Estimated by a model fitted to DFT

Within ML-estimated r2SCAN+rVV10, the TiCoSb(110) (F-43m)/MgO(100) (Fm-3m) interface is found to have a work of separation of 0.86 J/m².
Within ML-estimated r2SCAN+rVV10, a film of Ni(111) on rhombohedral perovskite-type LaAlO3(11−20) (remark: this method failed a lab check: a work of adhesion's change between two substrates) is found to have a work of separation of 1.45 J/m².